SbGeS(100) surface in P2$_{1}$3 | ML-r²SCAN | meta-GGA (r2SCAN) adsorption energy for *H: 0.01 eV
Y$_{7}$Mg$_{2}$CuAg$_{6}$(31$\bar{1}$) surface in C2/m | an ML model of the study of adsorption in HSE06+D4 (starting from r²SCAN's structures) | O* adsorption energy ΔE$_{ads}$ (hybrid DFT, HSE06+D4): -3.25 eV
PbGe$_{3}$Se$_{4}$(100) surface in C2/m | an ML model of the study of adsorption in HSE06+D4 (starting from r²SCAN's structures) | energy of adsorption of CO from the D4-corrected HSE06 hybrid functional: -0.19 eV
Re14SiCN4 in P63/mmc, (0001) surface | ML-BEEF-vdW, on RPBE's structures | adsorption energy ΔE_H calculated with the BEEF-vdW functional: -0.53 eV
Cu$_{2}$Bi$_{3}$(12$\bar{3}$2) surface in R$\bar{3}$c | ML-RPBE | HCOO adsorption energy (RPBE): -0.60 eV
Cr$_{3}$Te$_{4}$(100) surface in I$\bar{4}$3m | ML-RPBE | carbon adsorption energy calculated with the RPBE functional: 3.94 eV
Mg$_{2}$CdTe$_{3}$(010) surface in Cc | an ML model of the study of adsorption in HSE06 (starting from r²SCAN's structures) | H adsorption energy (HSE06): 1.67 eV
ScZnIr$_{2}$(001) surface in Cm | ML-RPBE | oxygen adsorption energy calculated with the RPBE functional: -0.16 eV
Ra3Bi3Ru3O16 in P3m1, (11-20) surface | ML-r²SCAN | NH$_{3}$ adsorption energy (r2SCAN): -1.25 eV
SmNiSb$_{2}$(101) surface in P4/nmm | ML-r²SCAN | meta-GGA (r2SCAN) adsorption energy for *C: 2.85 eV
CrGe$_{4}$(112) surface in I4/mmm | an ML model of the study of adsorption in HSE06 (starting from r²SCAN's structures) | H adsorption energy (HSE06): -0.04 eV
SrLaTaVFeW(100) surface in P4mm | ML-BEEF-vdW, on RPBE's structures | adsorption energy ΔE_H calculated with the BEEF-vdW functional: -0.75 eV
Sc$_{3}$Fe$_{4}$Ge$_{4}$(114) surface in Immm | ML-RPBE | hydrogen adsorption energy calculated with the RPBE functional: -0.77 eV
AlFeCo$_{6}$Ge$_{2}$(112) surface in P4/mmm | an ML model of the study of adsorption in HSE06+D4 (starting from r²SCAN's structures) | energy of adsorption of NH$_{3}$ from the D4-corrected HSE06 hybrid functional: -1.06 eV
YSi$_{4}$Ga$_{6}$(20$\bar{2}$1) surface in P$\bar{6}$m2 | ML-r²SCAN | meta-GGA (r2SCAN) adsorption energy for *S: -1.58 eV
BeGa$_{4}$Sb$_{4}$Te(11$\bar{2}$0) surface in R3m | an ML model of the study of adsorption in HSE06 (starting from r²SCAN+rVV10's structures) | O adsorption energy (HSE06): 0.23 eV
YZr$_{6}$Sb$_{9}$Pd$_{13}$(001) surface in P$\bar{4}$2$_{1}$m | ML-RPBE | hydrogen adsorption energy calculated with the RPBE functional: 0.08 eV
Cu$_{4}$SiAsSe$_{4}$(101) surface in I$\bar{4}$ | ML-RPBE | nitrogen adsorption energy calculated with the RPBE functional: 1.38 eV
SrNiZn(20$\bar{2}$3) surface in P$\bar{6}$m2 | an ML model of the study of adsorption in HSE06 (starting from r²SCAN's structures) | Cl adsorption energy (HSE06): -2.53 eV
GaTa$_{2}$Th$_{2}$Co$_{14}$Te(001) surface in P$\bar{4}$m2 | ML-RPBE | hydrogen adsorption energy calculated with the RPBE functional: -0.20 eV
Ba2SrTe3 in P-3m1, (10-18) surface | an ML model of the study of adsorption in HSE06+D4 (starting from r²SCAN+rVV10's structures) | S* adsorption energy ΔE$_{ads}$ (hybrid DFT, HSE06+D4): 0.05 eV
SrGaSn$_{5}$(310) surface in Cmc2$_{1}$ | ML-RPBE | nitrogen adsorption energy calculated with the RPBE functional: 0.66 eV
Pt$_{5}$Bi$_{4}$Sn(121) surface in P4/m | ML-RPBE | oxygen adsorption energy calculated with the RPBE functional: 1.46 eV
Ta12Sb3Se2 in Cmmm, (010) surface | an ML model of the study of adsorption in HSE06+D4 (starting from r²SCAN's structures) | O* adsorption energy ΔE$_{ads}$ (hybrid DFT, HSE06+D4): 0.88 eV
SrAcRh(102) surface in Pmmn | ML-r²SCAN | meta-GGA (r2SCAN) adsorption energy for *C: 2.73 eV
Co$_{2}$Zn$_{2}$C(0001) surface in P$\bar{3}$m1 | ML-RPBE | hydrogen adsorption energy calculated with the RPBE functional: -0.15 eV
AgYS$_{2}$(10$\bar{1}$4) surface in R$\bar{3}$m | ML-BEEF-vdW, on RPBE's structures | adsorption energy ΔE_H calculated with the BEEF-vdW functional: 1.29 eV
La3Al5O12 in Ia-3d, (110) surface | ML-RPBE | hydrogen adsorption energy calculated with the RPBE functional: 0.15 eV
Y$_{3}$Sc$_{11}$As$_{14}$S$_{22}$(20$\bar{2}$5) surface in R$\bar{3}$m | ML-r²SCAN | meta-GGA (r2SCAN) adsorption energy for *O: -0.48 eV
MgZrNi$_{2}$Sb$_{2}$(110) surface in I$\bar{4}$2d | ML-RPBE | carbon adsorption energy calculated with the RPBE functional: 2.57 eV
NbCu$_{2}$(112) surface in Immm | ML-RPBE | hydrogen adsorption energy calculated with the RPBE functional: -0.58 eV
YNb$_{6}$Sn$_{6}$(10$\bar{1}$1) surface in P6/mmm | ML-RPBE | hydrogen adsorption energy calculated with the RPBE functional: -0.82 eV